Ni₂Si in contact with 4H-SiC (0001) was studied in ML-r2SCAN with HSE06 band edges (remark: this method failed a lab check), where its electron barrier equals 1.54 eV.

Within ML-DFT (r2SCAN), the (10-10) surface of Sr2Ru3O8 in P63mc is found to have an ionization potential of 3.83 eV.

monoclinic IrNi₅Rh₄ in C2/m was studied in ML-DFT (r2SCAN), where its plasma frequency equals 4.89 eV.

Within ML-DFT (r2SCAN), trigonal CaGa₂MgPd₂ in P-3m1 is found to have a plasma frequency of 6.08 eV.

orthorhombic Sb₅Sn₅Te₄ in Imma was studied in ML-r2SCAN+rVV10, where its formation energy equals -0.10 eV/atom.

Within ML-r2SCAN with HSE06's shift, melt-quenched amorphous Zr₀.₇P₀.₃O₂.₁₅ (remark: a learned potential made the glass; this method failed a lab check) is found to have a predicted Tauc gap of 5.34 eV.

Within ML-r2SCAN+rVV10, Nb(110) on Ta-ended TaN(10−11) (tungsten carbide structure) (remark: this method failed a lab check) is found to have a work of separation of 4.27 J/m².

Within ML-r2SCAN+rVV10 with HSE06 band edges, P63/mmc YSF(10-10) on Fm-3m Cs2PbCl6(100) is found to have a valence offset (film less substrate) of 0.58 eV.

Hf₃Si₂ in contact with 3C-SiC (001) was studied in ML-r2SCAN with HSE06 band edges (remark: this method failed a lab check), where its electron barrier equals 0.41 eV.

Within ML-DFT (r2SCAN), MgRu2Ge2 in I4/mmm is found to have a predicted band gap of 0.00 eV.

Within ML-DFT (r2SCAN), Ir₂Si in contact with InGaAs₂ (001) is found to have an interface energy of 1.05 J/m².

LiCa2Mg2ScS6 in P1 was studied in ML-DD-r2SCANH with spin-orbit coupling, where its predicted band gap equals 3.79 eV.

VS₂/1L-SnS was studied in ML-r2SCAN+rVV10, where its unrelaxed work of separation equals 0.40 J/m².

Within ML-r2SCAN+rVV10, the (011) surface of SnBi2S4 in Pnma is found to have an ionization potential of 5.30 eV.

Within ML-r2SCAN+rVV10, monoclinic C₄H₈Cl₂NpO₃ in C2/c is found to have a hole mass of 15.8 m_e.

Within ML-r2SCAN+rVV10 with HSE06 band edges, the Li (110)–Sn-terminated orthorhombic perovskite-structured SrSnO₃ (010) interface is found to have an electron barrier of -0.17 eV.

Within an ML model of a learned potential, amorphous Si41Ge10Te49 is found to have a density of 4.26 g/cm³.

the (112) tetragonal HfMgPt₂Sb₂ surface in P-4m2 was studied in ML-r2SCAN+rVV10, where its surface energy equals 1.54 J/m2.

Within ML-DFT (r2SCAN), ScTi2Se4 in C2/m is found to have an electronic permittivity by r2SCAN of 12.8.

Mn10H15C10NO in P21 was studied in ML-r2SCAN+rVV10, where its bulk modulus equals 43.9 GPa.

Within ML-DFT (r2SCAN), tetragonal MnNi₂W in I-4m2 is found to have a formation energy of -0.01 eV/atom.

Within ML-r2SCAN+rVV10, Nb₅N₆ (0001) on top of Pd₂Si (0001), lattice match 3 (remark: this method failed a lab check) is found to have a work of separation of 2.56 J/m².

Within ML-r2SCAN+rVV10, orthorhombic Al₄BrLiSb₄ in Pmn2₁ is found to have a hole mass of 0.54 m_e.

Within ML-r2SCAN+rVV10, hexagonal NNaSbSeTl₂ in P-6m2 is found to have a formation energy of -0.27 eV/atom.

Within ML-r2SCAN+rVV10, triclinic B₉H₁₃Pd₄C₉N₃ in P-1 is found to have an electron effective mass of 1.97 m_e.

CsRbIn8Br14 in Pm was studied in ML-hybrid DFT (HSE06), where its predicted band gap equals 2.70 eV.

Within an ML model of the study of adsorption in HSE06+D4 (starting from r2SCAN+rVV10's structures), the (221) tetragonal Cu₂InPd₅ surface in P4/mmm is found to have an adsorption energy of S by HSE06+D4 of -1.68 eV.

Within ML-hybrid DFT (HSE06), triclinic Ba₂Ca₄NiO₁₀W in P-1 is found to have an electronic permittivity of 3.89.

Within ML-hybrid DFT (HSE06), orthorhombic BeFeLaO₆Sn in Immm is found to have an electronic permittivity of 4.31.

the (001) monoclinic MnTa₃Te₈ surface in Pm was studied in ML-DFT (r2SCAN), where its work function equals 4.89 eV.

monoclinic C₃H₄KN₇O in P2₁ was studied in ML-r2SCAN+rVV10, where its formation energy equals -0.19 eV/atom.

Within ML-DFT (r2SCAN), melt-quenched amorphous silicon tantalum yttrium oxynitride (Ta/(Si+Ta+Y) = 0.24, Y/(Si+Ta+Y) = 0.2, N/(N+O) = 0.4) (remark: a learned potential made the glass) is found to have a predicted gap with tail states of 2.73 eV.